ML-HSE06 + spin-orbit coupling predicts that the Si0.84375Ge0.15625/Ge0.96875Sn0.03125 heterojunction, (001) orientation, at the in-plane lattice constant of Ge (remark: this method failed a lab check) has a CBM of Ge0.96875Sn0.03125 relative to Si0.84375Ge0.15625 of 0.63 eV.
ML-HSE06 + spin-orbit coupling predicts that the aluminum antimonide/In0.5625Al0.4375As heterojunction, (001) orientation, at the in-plane lattice constant of GaAs (remark: this method failed a lab check) has a CBM of In0.5625Al0.4375As relative to AlSb of 0.04 eV.
ML-HSE06 + spin-orbit coupling gives In0.0625Al0.1875Ga0.75As/In0.3125Al0.6875As on In0.375Al0.625As(001) (remark: this method failed a lab check) a CBM of In0.3125Al0.6875As relative to In0.0625Al0.1875Ga0.75As of 0.42 eV.
ML-HSE06 + spin-orbit coupling gives the In0.5Al0.5As0.75P0.25/In0.5Al0.5As heterojunction, (001) orientation, at the in-plane lattice constant of InP (remark: this method failed a lab check) a CBM of In0.5Al0.5As relative to In0.5Al0.5As0.75P0.25 of -0.10 eV.
ML-HSE06 + spin-orbit coupling predicts that Si0.75Ge0.25/Si0.875Ge0.125 on GaP(001) (remark: this method failed a lab check) has a CBM of Si0.875Ge0.125 relative to Si0.75Ge0.25 of -0.08 eV.
ML-HSE06 + spin-orbit coupling predicts that the In0.4375Ga0.5625As/AlAs0.8125P0.1875 heterojunction, (001) orientation, at the in-plane lattice constant of GaAs (remark: this method failed a lab check) has a CBM of AlAs0.8125P0.1875 relative to In0.4375Ga0.5625As of 0.36 eV.
ML-HSE06 + spin-orbit coupling gives the Al0.375Ga0.625Sb/In0.6875Ga0.3125As0.625Sb0.375 heterojunction, (001) orientation, at the in-plane lattice constant of In0.75Ga0.25As (remark: this method failed a lab check) a CBM of In0.6875Ga0.3125As0.625Sb0.375 relative to Al0.375Ga0.625Sb of -0.98 eV.
ML-HSE06 + spin-orbit coupling predicts that the Zn0.25Mg0.75S0.1875Se0.8125/AlAs0.5625Sb0.4375 heterojunction, (001) orientation, at the in-plane lattice constant of InP (remark: this method failed a lab check) has a CBM of AlAs0.5625Sb0.4375 relative to Zn0.25Mg0.75S0.1875Se0.8125 of 0.17 eV.
ML-HSE06 + spin-orbit coupling gives CdS0.875Se0.125/GaAs on Ge(110) (remark: this method failed a lab check) a CBM of GaAs relative to CdS0.875Se0.125 of 0.53 eV.
ML-HSE06 + spin-orbit coupling gives the AlAs0.5625Sb0.4375/In0.125Al0.375Ga0.5As0.1875Sb0.8125 heterojunction, (001) orientation, at the in-plane lattice constant of In0.25Al0.75As (remark: this method failed a lab check) a CBM of In0.125Al0.375Ga0.5As0.1875Sb0.8125 relative to AlAs0.5625Sb0.4375 of 0.12 eV.
ML-HSE06 + spin-orbit coupling gives In0.0625Ga0.9375As0.5Sb0.5/AlAs0.4375P0.5625 on GaAs(001) (remark: this method failed a lab check) a CBM of AlAs0.4375P0.5625 relative to In0.0625Ga0.9375As0.5Sb0.5 of -0.31 eV.
ML-HSE06 + spin-orbit coupling gives In0.125Al0.8125Ga0.0625As0.125P0.875/In0.75Ga0.25P on GaAs(110) (remark: this method failed a lab check) a CBM of In0.75Ga0.25P relative to In0.125Al0.8125Ga0.0625As0.125P0.875 of -0.02 eV.
ML-HSE06 + spin-orbit coupling gives the Si0.84375Ge0.15625/Si0.625Ge0.375 heterojunction, (001) orientation, at the in-plane lattice constant of Si0.21875Ge0.78125 (remark: this method failed a lab check) a CBM of Si0.625Ge0.375 relative to Si0.84375Ge0.15625 of 0.20 eV.
ML-HSE06 + spin-orbit coupling gives the Si0.8125Ge0.1875/Si0.90625Sn0.09375 heterojunction, (001) orientation, at the in-plane lattice constant of Si0.03Ge0.97 (remark: this method failed a lab check) a CBM of Si0.90625Sn0.09375 relative to Si0.8125Ge0.1875 of 0.06 eV.
ML-HSE06 + spin-orbit coupling gives the In0.3125Ga0.6875As0.125Sb0.875/In0.875Ga0.125P heterojunction, (001) orientation, at the in-plane lattice constant of GaSb (remark: this method failed a lab check) a CBM of In0.875Ga0.125P relative to In0.3125Ga0.6875As0.125Sb0.875 of -0.20 eV.
ML-HSE06 + spin-orbit coupling gives the gallium arsenide/AlAs0.5Sb0.5 heterojunction, (001) orientation, at the in-plane lattice constant of In0.625Ga0.375P (remark: this method failed a lab check) a CBM of AlAs0.5Sb0.5 relative to GaAs of 0.23 eV.
ML-HSE06 + spin-orbit coupling gives In0.125Al0.1875Ga0.6875P/AlAs0.5625P0.4375 on Ge(110) (remark: this method failed a lab check) a CBM of AlAs0.5625P0.4375 relative to In0.125Al0.1875Ga0.6875P of -0.22 eV.
ML-HSE06 + spin-orbit coupling predicts that the Al0.5Ga0.5As0.9375P0.0625/In0.0625Al0.875Ga0.0625As heterojunction, (001) orientation, at the in-plane lattice constant of In0.75Al0.25As (remark: this method failed a lab check) has a CBM of In0.0625Al0.875Ga0.0625As relative to Al0.5Ga0.5As0.9375P0.0625 of 0.04 eV.
ML-HSE06 + spin-orbit coupling gives In0.0625Ga0.9375N/Al0.0625Ga0.9375N on Al0.1875Ga0.8125N(0001) (remark: this method failed a lab check) a CBM of Al0.0625Ga0.9375N relative to In0.0625Ga0.9375N of 0.25 eV.
ML-HSE06 + spin-orbit coupling gives In0.1875Al0.5Ga0.3125Sb/Zn0.5Cd0.5Se0.25Te0.75 on GaSb(001) (remark: this method failed a lab check) a CBM of Zn0.5Cd0.5Se0.25Te0.75 relative to In0.1875Al0.5Ga0.3125Sb of -0.43 eV.
ML-HSE06 + spin-orbit coupling gives the AlAs0.5Sb0.5/aluminum arsenide heterojunction, (001) orientation, at the in-plane lattice constant of In0.625Al0.375As (remark: this method failed a lab check) a CBM of AlAs relative to AlAs0.5Sb0.5 of -0.30 eV.
ML-HSE06 + spin-orbit coupling gives the In0.6875Al0.0625Ga0.25As/InAs0.625P0.375 heterojunction, (001) orientation, at the in-plane lattice constant of InP (remark: this method failed a lab check) a CBM of InAs0.625P0.375 relative to In0.6875Al0.0625Ga0.25As of 0.03 eV.
ML-HSE06 + spin-orbit coupling predicts that InP/MgSe on InP(001) (remark: this method failed a lab check) has a CBM of MgSe relative to InP of 0.79 eV.
ML-HSE06 + spin-orbit coupling gives Al0.3125Ga0.6875N/In0.1875Al0.8125N on GaN(0001) (remark: this method failed a lab check) a CBM of In0.1875Al0.8125N relative to Al0.3125Ga0.6875N of -0.04 eV.
ML-HSE06 + spin-orbit coupling predicts that the GaAs0.25Sb0.75/ZnSe0.25Te0.75 heterojunction, (001) orientation, at the in-plane lattice constant of AlP0.5625Sb0.4375 (remark: this method failed a lab check) has a CBM of ZnSe0.25Te0.75 relative to GaAs0.25Sb0.75 of 0.35 eV.
ML-HSE06 + spin-orbit coupling predicts that the Al0.3125Ga0.6875Sb/In0.25Al0.75P heterojunction, (001) orientation, at the in-plane lattice constant of InP (remark: this method failed a lab check) has a CBM of In0.25Al0.75P relative to Al0.3125Ga0.6875Sb of -0.46 eV.
ML-HSE06 + spin-orbit coupling predicts that the Zn0.625Mg0.375S0.625Se0.375/tin heterojunction, (001) orientation, at the in-plane lattice constant of ZnSe0.9375Te0.0625 (remark: this method failed a lab check) has a CBM of Sn relative to Zn0.625Mg0.375S0.625Se0.375 of -0.24 eV.
ML-HSE06 + spin-orbit coupling gives the In0.8125Ga0.1875As0.6875P0.3125/MgS0.625Se0.1875Te0.1875 heterojunction, (001) orientation, at the in-plane lattice constant of InP (remark: this method failed a lab check) a CBM of MgS0.625Se0.1875Te0.1875 relative to In0.8125Ga0.1875As0.6875P0.3125 of 1.15 eV.
ML-HSE06 + spin-orbit coupling predicts that the Si0.8125Ge0.1875/silicon heterojunction, (001) orientation, at the in-plane lattice constant of Ge (remark: this method failed a lab check) has a CBM of Si relative to Si0.8125Ge0.1875 of -0.14 eV.
ML-HSE06 + spin-orbit coupling gives InAs0.5P0.5/In0.875Al0.125P on In0.8125Ga0.1875As(110) (remark: this method failed a lab check) a CBM of In0.875Al0.125P relative to InAs0.5P0.5 of 0.24 eV.
ML-HSE06 + spin-orbit coupling predicts that the In0.375Ga0.625As0.9375Sb0.0625/Al0.375Ga0.625As0.8125Sb0.1875 heterojunction, (001) orientation, at the in-plane lattice constant of In0.25Al0.75As (remark: this method failed a lab check) has a CBM of Al0.375Ga0.625As0.8125Sb0.1875 relative to In0.375Ga0.625As0.9375Sb0.0625 of 0.65 eV.
ML-HSE06 + spin-orbit coupling gives AlP/In0.3125Al0.6875As on In0.5625Al0.4375As(001) (remark: this method failed a lab check) a CBM of In0.3125Al0.6875As relative to AlP of 0.55 eV.